Surrogate-model predictions for real and hypothetical materials.

Ba6Al5BiAs6P2 (space group P21/c) (at 300 K) was studied in ML-r2SCAN+rVV10, where its lattice thermal conductivity without isotope scattering equals 1.33 W m-1 K-1. NaReO4 (space group I41/a) was studied in ML-r2SCAN meta-GGA, where its electron effective mass m* equals 2.69 mₑ. Within ML-HSE06 hybrid DFT, Tm on Cd's site in CdZnSi2P4 (space group I-4) (remark: further charges may be stable; 4f levels left out) is found to have a (+/0) CTL above the VBM of 1.97 eV. an amorphous SiO2/HfO2 gate stack with 50% Nb–50% W oxide dipole layer was studied in ML-r2SCAN meta-GGA (remark: a learned potential made the glass; this method failed a lab check; the HfO2 is largely crystalline), where its Vth change equals -0.215 V. Within ML-r2SCAN meta-GGA, YTiAgIn (space group F-43m) is found to have a plasma frequency of 2.14 eV. Within an ML model of a dielectric-dependent hybrid + spin-orbit coupling, a NaSbO3/PbGe0.75Zr0.25O3 heterostructure, (001) orientation, at the in-plane lattice constant of PrScO3 (remark: this method failed a lab check) is found to have a CBO (second layer relative to the first layer) of 1.57 eV. amorphous Ge62Y38 oxide was studied in ML-r2SCAN meta-GGA (remark: a learned potential made the glass), where its formation energy E_f equals -2.69 eV per atom. a Mg0.375Zn0.625S/ZnTe0.0625Se0.9375 heterostructure, (001) orientation, at the in-plane lattice constant of GaAs was studied in ML-HSE06 + spin-orbit coupling (remark: this method failed a lab check), where its VBO (first layer relative to the second layer) equals -1.05 eV. Within ML-DFT (PBEsol), Cu5Ga (space group P-62m) is found to have a compression modulus of 160 GPa. CuSb4Te5 (space group I41md) was studied in ML-r2SCANh, where its estimated band gap equals 0.00 eV. Pt vacancy in MgPt3O6 (space group Cmmm) was studied in ML-HSE06 hybrid DFT (remark: further charges may be stable), where its (0/−) CTL above the VBM equals 0.01 eV. Within ML-GW (G0W0@r2SCAN), Ba3P6O6N8 (space group P-3) is found to have an estimated band gap of 7.16 eV.